Machine-learning estimates, not calculations

| Formula | Theory | Remark | Result |
|---|---|---|---|
| orthorhombic Cu$_2$SnTe$_3$(121) on tetragonal Pt$_3$Ge(101) | surrogate r2SCAN+rVV10 | - | separation work 1.74 J/m^2 |
| K(110) on a N-ended Ti$_3$AlN(001) substrate | surrogate r2SCAN+rVV10 | this method has passed no lab check, and failed one on pairs that react | ideal work of separation (W$_{sep}$) 0.67 J/m^2 |
| tetragonal RuO$_2$(110) on cubic Pd(100) | surrogate r2SCAN+rVV10 | - | separation work 2.01 J/m^2 |
| cubic LiH(100) on cubic CaF$_2$(111) | surrogate r2SCAN+rVV10 | - | separation work 0.37 J/m^2 |
| Mo(110) on a VN(001) substrate | surrogate r2SCAN+rVV10 | this method has passed no lab check, and failed one on pairs that react | ideal work of separation (W$_{sep}$) 2.87 J/m^2 |
| Fm-3m ThSe(100) on P-3m1 SrZn2P2(0001) | surrogate r2SCAN+rVV10 | this method failed a lab check: work of separation | separation work 0.89 J/m^2 |
| monoclinic As$_2$Te$_3$(001) on trigonal CaI$_2$(0001) | surrogate r2SCAN+rVV10 | - | separation work 0.19 J/m^2 |
| C2/c ZnSiO3(100) on Fddd Ag2SeO4(001) | surrogate r2SCAN+rVV10 | - | separation work 0.99 J/m^2 |
| P63/mmc RhTe(10-10) on Fm-3m RbCl(110) | surrogate r2SCAN+rVV10 | this method failed a lab check: work of separation | separation work 0.22 J/m^2 |
| tetragonal Ti$_4$O$_5$(001) on hexagonal Co(0001) | surrogate r2SCAN+rVV10 | - | separation work 3.16 J/m^2 |
| cubic Fe(110) on rhombohedral Sb$_2$Te$_3$(0001) | surrogate r2SCAN+rVV10 | this method failed a lab check: work of separation | separation work 1.45 J/m^2 |
| La(001) on NiGe(011) (MnP structure) | surrogate r2SCAN+rVV10 | this method has passed no lab check, and failed one on pairs that react | ideal work of separation (W$_{sep}$) 2.79 J/m^2 |
| cubic YH$_2$(110) on cubic YIr$_2$(110) | surrogate r2SCAN+rVV10 | - | separation work 3.09 J/m^2 |
| hexagonal VP(10-10) on cubic YZn(100) | surrogate r2SCAN+rVV10 | - | separation work 2.87 J/m^2 |
| cubic Al(111) on cubic AgCl(100) | surrogate r2SCAN+rVV10 | this method failed a lab check: work of separation | separation work 0.97 J/m^2 |
| hexagonal AuSn(10-11) on hexagonal BaAgP(10-10) | surrogate r2SCAN+rVV10 | this method failed a lab check: work of separation | separation work 1.06 J/m^2 |